Learned estimates of DFT results for known or invented materials (not simulated directly).

| Formula | Space group | Functional | Formation energy per atom [eV per atom] |
|---|---|---|---|
| La4CrAl3O12 | C2/c | ML-DFT (r2SCAN) | -3.53 |
| Ni$_{2}$Al$_{3}$Sc | Pn$\bar{3}$m, #224 | ML-DFT (PBEsol) | -0.63 |
| MgCd$_{3}$O$_{4}$ | R$\bar{3}$m, #166 | ML-DFT (r2SCAN) | -1.62 |
| LiHfMgNpSc$_{4}$S$_{12}$ | P$\bar{1}$, #2 | ML-DFT (r2SCAN) | -1.90 |
| Li4CdGe2Te2Se5 | Cc | ML-r²SCAN+rVV10 | -0.80 |
| TlGa$_{2}$As$_{3}$ | Pca2$_{1}$, #29 | ML-DFT (r2SCAN) | -0.27 |
| FRhNiZrSb | P4/nmm, #129 | ML-DFT (r2SCAN) | -1.26 |
| LiNiRuSi | F$\bar{4}$3m, #216 | ML-DFT (r2SCAN) | -0.46 |